Formula; Space group; Case; Theory; Remark; Result
BiY₂P₉O₂₇; P-1; -; ML-r2SCAN; -; bulk modulus 43.6 GPa
Al₀.₇₃Sr₀.₂₇O₁.₃₆ glass; -; -; an ML model of a learned potential; -; mass per unit volume 3.35 g/cm3
Ta₃GeB; Cmcm; (170) slab; ML-r2SCAN; -; surface energy γ 2.66 J/m2
GeSiTe3; R-3; (3-2-12) surface; ML-r2SCAN+rVV10; -; ionization energy 5.07 eV
ZrMnBe2Fe3Ir2; C2; (021) surface; ML-r2SCAN; -; surface energy γ 2.37 J/m2
BaRh2In; P63/mmc; -; ML-r2SCAN, from the Fermi surface; -; direction-averaged plasma frequency 3.59 eV
Bi (0001)–MoS₂ monolayer interface; -; -; ML-r2SCAN+rVV10 with HSE06 band edges; this method failed a lab check; n-type Schottky barrier 0.18 eV
Cu₂Zn₇Sr₃AsP; I4mm; -; ML-r2SCAN; -; shear modulus μ 31.4 GPa
NpLaBa₂S₆; P2₁/c; -; ML-r2SCAN+rVV10; -; shear modulus μ 20.4 GPa
AgTmHf2O6; C2/c; -; ML-r2SCAN; without LO-TO splitting; highest phonon wavenumber at q = 0 (without LO–TO splitting) 764 cm⁻¹
LaTlTe₄; P4/nbm; (001) slab; ML-r2SCAN+rVV10; -; ionization energy 3.77 eV
BL ThSe₃; -; -; ML-r2SCAN+rVV10; this method failed a lab check; energy per unit area required to separate the layers 0.277 J/m2
Ni₅Zn₃Th₉B₁₅; R-3m; (01-15) slab; ML-r2SCAN+rVV10; -; work function 3.33 eV
AlP/InAlAs (In content 62.5%) heterostructure, strained to GaAs (001); -; -; ML-HSE06 + spin-orbit coupling; this method failed a lab check; barrier height for holes going from AlP to In₀.₆₂₅Al₀.₃₇₅As -0.91 eV
Mn3TeO8; C2/m; O migration by the vacancy mechanism, charge: -2, path: the easiest; ML-r2SCAN on a learned potential's paths; -; Em 1.09 eV
β-(Al₀.₆₂₅Ga₀.₃₇₅)₂O₃/β-(Al₀.₇₅In₀.₂₅)₂O₃ heterostructure, strained to β-In₀.₂₅Ga₁.₇₅O₃ (001); -; -; an ML model of a dielectric-dependent hybrid + spin-orbit coupling; this method failed a lab check; barrier height for holes going from β-Al₁.₂₅Ga₀.₇₅O₃ to β-Al₁.₅In₀.₅O₃ 0.11 eV